In place of calculations or measurements, all entries below give a machine-learned model's estimate of what the named method would yield. Some random noise has been added.

The ML-HSE06 hybrid DFT pair binding energy (neutral pair from neutral constituents, > 0 is attractive) for the Fe-H pair (Fe(Sn)–H(i)) in rutile SnO2 (P42/mnm, No. 136) is about 2.6 eV.
The ML-HSE06 hybrid DFT binding energy (neutral pair from neutral constituents, isolated defects minus complex) for a complex of a missing Zn atom and an interstitial H atom in ZnSe is 3.5 eV.
For Au_Zn–Na_i in zinc-blende ZnS, the Eb (neutral defects, positive if bound) expected from ML-HSE06 hybrid DFT is 3.7 eV.
The ML-HSE06 hybrid DFT number for the pair binding energy for neutral defects (positive if bound) of the V_C-Zr_C associate in carbon (Fd-3m) is 8.3 eV.
The ML-HSE06 hybrid DFT value of the E_bind (> 0 is attractive) for neutral defects for the Ge-F pair (Ge_Ti–F_O) in tetragonal SrTiO3 (I4/mcm) is 0.6 eV.
As for the Hf adatom in the first coordination shell of one Fe atom adsorbed on the sheet in ML MoTe2, the defect binding energy (pair and separate parts all uncharged, positive means bound) with ML-HSE06 hybrid DFT comes out at 0.36 eV.
Density functional theory with ML-HSE06 hybrid DFT puts the E_b (positive if bound) for neutral defects for Be-site Sc neighboring Pd in an interstitial position (Sc_Be–Pdᵢ) in bromellite (beryllium monoxide) at 1.54 eV.
ML-HSE06 hybrid DFT puts the complex binding energy (> 0 is attractive) for neutral defects for the tin-magnesium pair (Sn_Zr–Mg_Si) in tetragonal ZrSiO₄ (#141) at 0.8 eV.
Question: For the complex formed by interstitial Cu and interstitial Al in zinc-blende InP (F-43m), what is the binding energy of the complex (positive means attraction) for neutral pair from neutral constituents in ML-HSE06 hybrid DFT? Answer: 0.46 eV.
